{"formula": "Hf3 S2", "sg": "P6_3/mmc", "case": "(10-13) face", "xc": "ML-r2SCAN+rVV10", "surface energy σ [J m-2]": 2.09}